Calculated results with some random noise added

At the approximate HSE06 level, one Li atom in place of a host Ga atom paired with N substituting for O at nearest-neighbour distance in monoclinic Ga2O3 shows a binding energy (positive if they attract) (Li_Ga(0) + N_O(+2) → Li_Ga–N_O(+2)) of 3.88 eV.

At the approximate HSE06 level, a single In atom replacing Sn in the first coordination shell of Al occupying one Sn site in rutile SnO2 (remark: Al_Sn–In_Sn(+2) can rearrange into a lower defect; the host may rearrange around Al_Sn–In_Sn(+2); the host may rearrange around Al_Sn–In_Sn(+1)) shows an energy of the +2/+1 transition above the valence band top of 0.07 eV.